SrYGa₂ (space group P4/mmm) by ML-DFT (r2SCAN) -> absorption of a small sphere in water (700 to 1350 nm) 5.71 μm²/μm³
BaZr₆Ge₈ (space group R3̄) by ML-DFT (r2SCAN) -> absorption of a small sphere in water (700 to 1350 nm) 4.92 μm²/μm³
CaAg3Ge (space group P4/nmm) by ML-DFT (r2SCAN) -> absorption of a small sphere in water (700 to 1350 nm) 5.64 μm²/μm³
La₃Ir₂Ga₄ (space group C2/m) by ML-DFT (r2SCAN) -> absorption of a small sphere in water (700 to 1350 nm) 5.57 μm²/μm³
YRh₂P₂ (space group P4/nmm) by ML-DFT (r2SCAN) -> absorption of a small sphere in water (700 to 1350 nm) 6.21 μm²/μm³
PdPtAgSn (space group F-43m) by ML-DFT (r2SCAN) -> absorption of a small sphere in water (700 to 1350 nm) 3.67 μm²/μm³
Mg₆RhNi₅ (space group P2/m) by ML-DFT (r2SCAN) -> absorption of a small sphere in water (700 to 1350 nm) 4.62 μm²/μm³
La16Sc4Cu15Pt5 (space group C2) by ML-r²SCAN+rVV10 -> absorption of a small sphere in water (700 to 1350 nm) 4.89 μm²/μm³
HfZnGe (space group P4/nmm) by ML-DFT (r2SCAN) -> absorption of a small sphere in water (700 to 1350 nm) 5.42 μm²/μm³
CuNiThS₄ (space group Imma) by ML-DFT (r2SCAN) -> absorption of a small sphere in water (700 to 1350 nm) 7.00 μm²/μm³
MnNi2Sb3 (space group P4/mmm) by ML-DFT (r2SCAN) -> absorption of a small sphere in water (700 to 1350 nm) 4.64 μm²/μm³
W3AlB3 (space group Cmcm) by ML-DFT (r2SCAN) -> absorption of a small sphere in water (700 to 1350 nm) 4.76 μm²/μm³
La₉Sc₂Ge₂Sb₆Rh₃ (space group P6̄) by ML-DFT (r2SCAN) -> absorption of a small sphere in water (700 to 1350 nm) 4.99 μm²/μm³
Sc2Al3 (space group Fdd2) by ML-DFT (r2SCAN) -> absorption of a small sphere in water (700 to 1350 nm) 5.07 μm²/μm³
CaAu₄Si (space group Cmcm) by ML-DFT (r2SCAN) -> absorption of a small sphere in water (700 to 1350 nm) 3.69 μm²/μm³
La5Ir4Ag (space group P4/mmm) by ML-DFT (r2SCAN) -> absorption of a small sphere in water (700 to 1350 nm) 4.99 μm²/μm³
Mg₅Cu₄Ga (space group P4/mmm) by ML-DFT (r2SCAN) -> absorption of a small sphere in water (700 to 1350 nm) 1.89 μm²/μm³
Cu₃Zn₂Fe (space group P6₃/mmc) by ML-DFT (r2SCAN) -> absorption of a small sphere in water (700 to 1350 nm) 3.38 μm²/μm³
BaLaHf3Cu3Au (space group P31m) by ML-DFT (r2SCAN) -> absorption of a small sphere in water (700 to 1350 nm) 5.45 μm²/μm³
BaMo₃Se₃ (space group P6₃/m) by ML-r²SCAN+rVV10 -> absorption of a small sphere in water (700 to 1350 nm) 2.57 μm²/μm³
Nb2PtSi2 (space group C2/m) by ML-DFT (r2SCAN) -> absorption of a small sphere in water (700 to 1350 nm) 4.28 μm²/μm³
Lu₂Hf₃Mn₃ (space group P2₁/c) by ML-DFT (r2SCAN) -> absorption of a small sphere in water (700 to 1350 nm) 5.07 μm²/μm³
Pd₂P (space group Pm) by ML-DFT (r2SCAN) -> absorption of a small sphere in water (700 to 1350 nm) 4.85 μm²/μm³
Bi₃O₄ (space group Cmmm) by ML-r²SCAN+rVV10 -> absorption of a small sphere in water (700 to 1350 nm) 13.6 μm²/μm³